Machine-learning estimates, not calculations

| crystal | symmetry | case | functional | result |
|---|---|---|---|---|
| silicon | - | first-neighbour pair formed by Cr at an interstitial site and interstitial Fe | estimated HSE06 | binding energy (positive if they attract) (Cr_i(+1) + Fe_i(+1) → Cr_i–Fe_i(+2)) 0.14 eV |
| wurtzite GaN | P63mc | C atom occupying a N site paired with Te replacing a N atom | surrogate HSE06 | complex binding energy, C_N(0) + Te_N(+2) → C_N–Te_N(+2) 1.3 eV |
| baddeleyite-type HfO2 | - | interstitial Cu next to interstitial H | surrogate HSE06 | defect-pair binding energy for Cu_i(+1) + H_i(-1) → Cu_i–H_i(0) 0.84 eV |
| InGaZnO4 | P2/m | S on O's site next to W on In's site, an ordered alloy | surrogate HSE06 | binding energy (positive if they attract) (S_O(0) + W_In(+1) → S_O–W_In(+1)) 0.09 eV |
| wurtzite AlN | - | Mn replacing an Al atom beside a Ga atom occupying an Al site | ML-predicted HSE06 | association energy for Ga_Al(0) + Mn_Al(-1) → Ga_Al–Mn_Al(-1) -0.04 eV |
| hafnon, HfSiO4 | - | first-neighbour pair formed by Na on the Hf sublattice and the H interstitial | estimated HSE06 | binding energy when E_F lies at the conduction band's bottom -0.87 eV |
| fluorite CaF2 | - | complex of a Cl_F substitution and a Mn_i interstitial | ML-estimated HSE06 | binding energy (positive if they attract) (Cl_F(0) + Mn_i(-1) → Cl_F–Mn_i(-1)) 0.48 eV |
| zinc-blende SiGe | - | one P atom in place of a host Si atom as a nearest neighbour of one Mg atom in place of a host Ge atom, an ordered alloy | ML-estimated HSE06 | reaction energy gain for Mg_Ge(0) + P_Si(+1) → Mg_Ge–P_Si(+1) 0.88 eV |
| germanium | - | Te-on-Ge substitution immediately neighbouring one Al atom in place of a host Ge atom | ML-predicted HSE06 | complex binding energy, Al_Ge(-1) + Te_Ge(+2) → Al_Ge–Te_Ge(+1) 0.84 eV |
| monoclinic Ga2O3 | - | O interstitial in the first coordination shell of the N_O substitutional defect | ML-HSE06 | energy gain upon N_O(0) + O_i(0) → N_O–O_i(0) 0.65 eV |
| antiferrodistortive SrTiO3 | - | Zn_Sr-Na_i complex | ML-estimated HSE06 | binding energy of the complex formed via Zn_Sr(+1) + Na_i(+1) → Zn_Sr–Na_i(+2) 0.41 eV |
| monoclinic ZrO2 | - | extra, interstitial Cr atom beside a Be_i interstitial | ML-estimated HSE06 | binding energy associated with Be_i(+2) + Cr_i(0) → Be_i–Cr_i(+2) 0.48 eV |
| alpha-Al2O3 | R-3c | iron on the aluminum site next to lanthanum replacing an aluminum atom | surrogate HSE06 | pair binding energy (Fe_Al(-1) + La_Al(0) → Fe_Al–La_Al(-1)) 0.27 eV |
| 3C-SiC | - | N_C substitutional defect with Cr at an interstitial site as its nearest neighbour | surrogate HSE06 | binding energy (positive if they attract) (N_C(+1) + Cr_i(+1) → N_C–Cr_i(+2)) -0.33 eV |
| α-quartz SiO2 | - | one Mg atom in place of a host Si atom as a nearest neighbour of the Si vacancy | ML-estimated HSE06 | binding energy (positive if they attract) (Mg_Si(0) + v_Si(0) → Mg_Si–v_Si(0)) 3.58 eV |
| zinc-blende GaP | F-43m | 1NN complex of the C_i defect with the Fe_Ga substitutional defect | ML-predicted HSE06 | binding energy (positive if they attract) (Fe_Ga(0) + C_i(+1) → Fe_Ga–C_i(+1)) 0.99 eV |